Surrogate-model predictions for materials that may not exist (not first-principles results):

* Al6CrIn6Fe (#38): ML-r2SCAN unscreened Drude ħω_p 3.69 eV
* Ca2ScZn4Co (#160): ML-r2SCAN unscreened Drude ħω_p 3.15 eV
* Sr5Cu2Ta5 (#113): ML-r2SCAN unscreened Drude ħω_p 1.90 eV
* KHg2-type SrAl2: ML-r2SCAN unscreened Drude ħω_p 2.50 eV
* WPtCr (#129): ML-r2SCAN unscreened Drude ħω_p 4.27 eV
* MnGa4Co5Si3Mo3 (#10): ML-r2SCAN unscreened Drude ħω_p 2.61 eV
* IrPdAlIn (#216): ML-r2SCAN unscreened Drude ħω_p 6.60 eV
* YZrRhPt (F-43m): ML-r2SCAN unscreened Drude ħω_p 5.98 eV
* YRuNiB2 (F222): ML-r2SCAN unscreened Drude ħω_p 3.59 eV
* SrNiSn2 (#166): ML-r2SCAN unscreened Drude ħω_p 4.34 eV
* TiW3P4 (#6): ML-r2SCAN unscreened Drude ħω_p 3.14 eV
* InCo4Al8 (#139): ML-r2SCAN unscreened Drude ħω_p 3.56 eV